Surrogate-model predictions for materials that may not exist (not simulated directly)

Crystal  Method  Remark  Work of separation with slabs frozen at the interface geometry [J m-2]
a-Al2O3 with a crystalline Hf3TaP4 metal gate, with 7 interfacial O atoms per nm²  ML-r2SCAN meta-GGA  a learned potential made the glass  3.25
a-HfSiO4 with a crystalline AlRu metal gate, with 4.5 interfacial O atoms per nm²  ML-r2SCAN meta-GGA  a learned potential made the glass  1.66
Hf3Ca on amorphous HfSiO4  ML-r2SCAN meta-GGA  a learned potential made the glass  2.50
a-ZrO2 with a Ni3Nb metal gate  ML-r2SCAN meta-GGA  a learned potential made the glass  2.43
a-HfO2 with a Fe3Mo metal gate  ML-r2SCAN meta-GGA  a learned potential made the glass  2.52
a-SiO2 with a NbRu metal gate  ML-r2SCAN meta-GGA  a learned potential made the glass  1.66
Ir3Nb on amorphous SiO2  ML-r2SCAN meta-GGA  a learned potential made the glass  1.08
a-ZrO2 with a crystalline Ti3VN4 metal gate  ML-r2SCAN meta-GGA  a learned potential made the glass  1.91